Surrogate-model predictions

## Pd2Si(10-10) on top of Nb3S4(10-10)
ML-r2SCAN+rVV10 results
work of interfacial separation: 1.83 J/m^2

## VRh3(100) on top of TaRu(101)
ML-r2SCAN+rVV10 results
work of interfacial separation: 5.14 J/m^2

## WSi2(001) on top of Cu15Si4(100)
ML-r2SCAN+rVV10 results
work of interfacial separation: 2.95 J/m^2

## Pm-3m SmRh(111) on R-3m RbNdSe2(0001)
ML-r2SCAN+rVV10 results
remark: this method failed a lab check: work of separation
work of interfacial separation: 0.56 J/m^2

## ZrB2(0001) on top of Co2FeAl(100)
ML-r2SCAN+rVV10 results
work of interfacial separation: 5.27 J/m^2

## rutile-type GeO2(100)/Ir(111) interface
ML-r2SCAN+rVV10 results
remark: this method failed a lab check: a work of adhesion's change between two substrates
work of separation (WoS): 1.01 J/m^2

## F-43m ScNiSb(110) on P4/nmm ThOS(001)
ML-r2SCAN+rVV10 results
work of interfacial separation: 0.92 J/m^2

## NiSi(001) on top of TaP(001)
ML-r2SCAN+rVV10 results
work of interfacial separation: 4.47 J/m^2

## Fm-3m LaBi(100) on I4/mcm Hf2Si(211)
ML-r2SCAN+rVV10 results
work of interfacial separation: 1.81 J/m^2

## Ca2ZnN2(001) on top of TlAgTe(100)
ML-r2SCAN+rVV10 results
work of interfacial separation: 0.52 J/m^2

## FePt(101) on top of NaInSe2(11-20)
ML-r2SCAN+rVV10 results
remark: this method failed a lab check: work of separation
work of interfacial separation: 1.41 J/m^2

## V3Sb(100) on top of Pb2ZrTiO6(100) [perovskite (110)]
ML-r2SCAN+rVV10 results
remark: this method failed a lab check: work of separation
work of interfacial separation: 2.47 J/m^2

## CoPt(100) on top of Yb(100)
ML-r2SCAN+rVV10 results
work of interfacial separation: 3.86 J/m^2

## Fm-3m Au(111) on R-3m SnSb2Te4(0001)
ML-r2SCAN+rVV10 results
remark: this method failed a lab check: work of separation
work of interfacial separation: 0.76 J/m^2

## LaGa2(10-12) on top of Ir(110)
ML-r2SCAN+rVV10 results
work of interfacial separation: 4.09 J/m^2

## TaB(111) on top of bcc W(100)
ML-r2SCAN+rVV10 results
work of interfacial separation: 5.79 J/m^2